Rough figures, taken from calculations and perturbed at random

* o-HfO2 (space group Pca21), F_O-V_O pair: approximate HSE06 energy released by the reaction F_O(+1) + v_O(-1) → F_O–v_O(0) 0.07 eV
* α-Al2O3, one Mg atom in place of a host Al atom immediately neighbouring a single Zn atom replacing Al: approximate HSE06 -1/-2 ionization level above the VBM 1.33 eV